Compound & Functional & Remark & Electron barrier height [eV] \\
\hline
Fm-3m Pd(111) on P-31m CaSb2O6(10-11) & ML-r2SCAN+rVV10 with HSE06 band edges & this method failed a lab check & 1.49 \\
P63/mmc Ti2AlN(0001)/R-3m MgAl2Se4(0001) contact & ML-r2SCAN+rVV10 with HSE06 band edges & this method failed a lab check & 0.27 \\
Pm-3m FeNi3(100)/I41/a SrMoO4(001) contact & ML-r2SCAN+rVV10 with HSE06 band edges & this method failed a lab check & 0.76 \\
P4/mmm CuAu(101)/F-43m InAs(111)A contact & ML-r2SCAN+rVV10 with HSE06 band edges & this method failed a lab check & -0.10 \\
P42/mnm RuO2(110)/I4/mmm Ca4As2O(001) contact & ML-r2SCAN+rVV10 with HSE06 band edges & this method failed a lab check & 1.62 \\
I4/mmm In(001)/P-4m2 Ga2AsP(001) [zincblende (100)] contact, coincidence cell 2 & ML-r2SCAN+rVV10 with HSE06 band edges & this method failed a lab check & 1.23 \\
Im-3m Mo(100)/Fm-3m PbS(100) contact & ML-r2SCAN+rVV10 with HSE06 band edges & this method failed a lab check & 0.01 \\
R-3m PdCoO2(01-12)/Fm-3m CaS(100) contact, coincidence cell 2 & ML-r2SCAN+rVV10 with HSE06 band edges & this method failed a lab check & 1.95 \\
Fddd TiSi2(111) on Pnnm PtO2(110) & ML-r2SCAN+rVV10 with HSE06 band edges & this method failed a lab check & 0.87 \\
Fm-3m Ir(111)/R-3m Ge4As2Te7(0001) contact & ML-r2SCAN+rVV10 with HSE06 band edges & this method failed a lab check & 0.13 \\
P4/mmm FePt(001)/Fm-3m MgO(100) contact, coincidence cell 2 & ML-r2SCAN+rVV10 with HSE06 band edges & this method failed a lab check & 3.75 \\
Fm-3m HfN(100)/Fm-3m NaCl(100) contact & ML-r2SCAN+rVV10 with HSE06 band edges & this method failed a lab check & 0.57 \\
P21/m TaSe3(001)/R-3c Al6Ge5(10-11) contact & ML-r2SCAN+rVV10 with HSE06 band edges & this method failed a lab check & 0.53 \\
Cmcm ZrSi2(010) on I-42d AgInSe2(110) & ML-r2SCAN+rVV10 with HSE06 band edges & this method failed a lab check & -0.20 \\
Fm-3m Co(111)/C2/m Ca3V2O8(11-2) contact & ML-r2SCAN+rVV10 with HSE06 band edges & this method failed a lab check & 0.95 \\
I-4 Zr3Te(101) on Pnma SrY2O4(100) & ML-r2SCAN+rVV10 with HSE06 band edges & this method failed a lab check & 1.25 \\
P63/mmc Sr(0001)/Pnma Sr3GeO(100) contact & ML-r2SCAN+rVV10 with HSE06 band edges & this method failed a lab check & 0.50 \\
Pm-3m TiRu(100) on P41212 SiO2(001) & ML-r2SCAN+rVV10 with HSE06 band edges & this method failed a lab check & 2.81 \\
Fd-3m LaNi2(111) on R-3 CaSnO3(10-14) & ML-r2SCAN+rVV10 with HSE06 band edges & this method failed a lab check & 0.32 \\
Pnma Fe3C(110)/R-3m KLaTe2(0001) contact, coincidence cell 3 & ML-r2SCAN+rVV10 with HSE06 band edges & this method failed a lab check & 1.38 \\
Fm-3m HoTe(100)/Fm-3m KI(100) contact & ML-r2SCAN+rVV10 with HSE06 band edges & this method failed a lab check; 4f levels left out & 0.99 \\
Im-3m Na(110) on Pmn21 Te2SO7(110) & ML-r2SCAN+rVV10 with HSE06 band edges & this method failed a lab check & 1.76 \\
Fm-3m LaBi(100)/Pca21 HfO2(100) contact & ML-r2SCAN+rVV10 with HSE06 band edges & this method failed a lab check & 1.47 \\
P4/mbm Ta3B2(100)/Pmn21 Te2SO7(010) contact & ML-r2SCAN+rVV10 with HSE06 band edges & this method failed a lab check & 2.11 \\